Compound & Symmetry & Case & Theory & Remark & Result \\
\hline
NaTa3Ti2WO15 & C2/m, monoclinic & diffusion of interstitial Na, ion charge: 1, path: the easiest & ML-r2SCAN on a learned potential's paths & - & barrier height for migration 0.78 eV \\
R-3m B6P(01-12) on Pa-3 RuTe2(100) & - & - & ML-r2SCAN+rVV10 with HSE06 band edges & - & valence band offset ΔE_v (positive if lower in RuTe2) -0.61 eV \\
4H-SiC covered by a-Si0.7Sr0.3O1.7 & - & - & ML-r2SCAN with hybrid band edges & a learned potential made the glass; this method failed a lab check & electron tunneling barrier 2.11 eV \\
amorphous SiO2–HfO2 dielectric stack incorporating a layer of In–V–O with cation fractions of 75% In and 25% V & - & - & ML-DFT (r2SCAN) & a learned potential made the glass; this method failed a lab check; the HfO2 is largely crystalline & ΔV_th -0.130 V \\
CdAlAsS & R3m, rhombohedral & antisite S on the As sublattice & ML-hybrid DFT (HSE06) & further charges may be stable & (+/0) thermodynamic transition level above the valence band edge 2.08 eV \\
PbScS3 & R-3, rhombohedral & - & ML-hybrid DFT (HSE06) & - & ε_∞ 8.6 \\
ScGa2 on top of CdS(10-10) & - & - & ML-r2SCAN with HSE06 band edges & this method failed a lab check & n-type SBH -0.01 eV \\
non-crystalline Zr0.09As0.21Te0.7 & - & - & ML-r2SCAN with HSE06's shift & a learned potential made the glass; this method failed a lab check & estimated Tauc-plot optical bandgap 0.69 eV \\
antiperovskite La3SnC(100) & - & - & ML-DFT (r2SCAN) & - & ΔE_S* (r2SCAN) -3.71 eV \\
β-Al0.25In0.25Lu1.5O3/β-Al0.75Ga1.25O3 heterostructure, pseudomorphic on β-AlGaO3(010) & - & - & an ML model of a dielectric-dependent hybrid+SOC & this method failed a lab check & valence band offset ΔE_v (positive if lower in β-Al0.75Ga1.25O3) 0.73 eV \\
non-crystalline SiBOxNy (Si:B = 75:25, O:N = 94:6) & - & - & ML-DFT (r2SCAN) & a learned potential made the glass & total dielectric constant (electronic + ionic) 3.83 \\
non-crystalline As0.49Sb0.06Se0.45 & - & - & an ML model of a learned potential & - & dens. 4.43 g/cm³ \\
amorphous SiO2–HfO2 dielectric stack incorporating a layer of Eu–Y–O with cation fractions of 75% Eu and 25% Y & - & - & ML-DFT (r2SCAN) & a learned potential made the glass; this method failed a lab check; the HfO2 is largely crystalline & ΔV_th -0.404 V \\
monolayer GaTe supported on Ga(010) & - & - & ML-r2SCAN+rVV10 with HSE06 band edges & this method failed a lab check & n-type SBH 0.66 eV \\
GaZr3N4 & Cmmm, orthorhombic & neutral N monovacancy, N-rich chemical potentials & ML-DFT (r2SCAN) & - & defect formation enthalpy ΔH_f 2.57 eV \\
C12H13CsO9 & P-1, triclinic & - & ML-r2SCAN+rVV10 & - & formation energy per atom -0.66 eV per atom \\
P-3m1 BaMg2P2(0001) on Pnma YCuS2(100), fit 2 & - & - & ML-r2SCAN+rVV10 with HSE06 band edges & - & valence band offset ΔE_v (positive if lower in YCuS2) 0.76 eV \\
BaIn2MgSe4 & C2221, orthorhombic & Se-site P, in the growth regime where the defect forms most readily & ML-r2SCAN+rVV10 with HSE06 band edges & further charges may be stable & E_form (E_F at midgap) 0.63 eV \\
VPt on top of AlP(110) & - & - & ML-DFT (r2SCAN) & - & interface energy E_int 0.84 J/m² \\
Na2GeTe4 & P21/c & - & ML-HSEsol & - & formation energy per atom -0.51 eV per atom \\
Ge5SeO9(100) & P-4, tetragonal & - & ML-DFT (r2SCAN) & - & valence band maximum below the vacuum level 6.89 eV \\
non-crystalline SiBOxNy (Si:B = 52:48, O:N = 74:26) & - & - & ML-DFT (r2SCAN) & a learned potential made the glass & total dielectric constant (electronic + ionic) 4.31 \\
GaAl2CrS6 & R3m, rhombohedral & - & ML-r2SCAN+D4 & - & bulk modulus K 79 GPa \\
amorphous Ge16Si13As18Se53 & - & - & an ML model of a learned potential & - & dens. 3.90 g/cm³ \\
C10H13NO3 & P-1, triclinic & - & ML-r2SCAN+rVV10 & - & effective hole mass 8.6 m₀ \\
Sr3La3ScMn8 & R-3m & - & ML-r2SCAN+rVV10 & - & formation energy per atom 0.10 eV per atom \\
non-crystalline Sb0.38Te0.33Se0.14S0.15 & - & - & ML-r2SCAN+rVV10 & a learned potential made the glass & dens. 5.35 g/cm³ \\
MgIn5SiPd2(102) & I4/mmm, tetragonal & - & ML-DFT (r2SCAN) & - & ΔE_S* (r2SCAN) -1.39 eV \\
Pr2NiO4 & Pbca & Pr and Ni on each other's sites, charge: 0 & ML-DFT (r2SCAN) & - & swap energy ΔE_swap for two nearby atoms 3.46 eV \\
non-crystalline Sn0.15Si0.21Sb0.1Te0.54 & - & - & ML-r2SCAN+rVV10 & a learned potential made the glass & energy of formation from the elements -0.01 eV per atom \\
Mg4Rh3Ag & R-3m & - & ML-DFT (r2SCAN) & - & orientation-averaged linear expansion coefficient α(300 K) 12.8 10⁻⁶/K \\
Ba6Sc3Ti2In3Pb6O19 & P21/m, monoclinic & - & ML-r2SCAN+rVV10 & without LO-TO splitting & highest-frequency Γ mode without LO–TO splitting 752 1/cm \\